crystal  symmetry  theory  remark  result
interface between crystalline Mo3Mg and amorphous Al2O3  -  ML-DFT-r2SCAN  a learned potential made the glass  ideal work of separation with unrelaxed surfaces 2.4 J/m2
Ni(111)/1L-GeSe junction  -  ML-r²SCAN+rVV10 with HSE06 band edges  this method failed a lab check  electron Schottky barrier 0.9 eV
monoclinic Ni6Sn2As3Pb  Pm, #6  ML-DFT-PBEsol  -  B0 128 GPa
SrHfO3/AgTaO3 interface on YScO3(001)  -  an ML model of a dielectric-dependent hybrid + SOC  this method failed a lab check  ΔEc (AgTaO3 relative to SrHfO3) -2.1 eV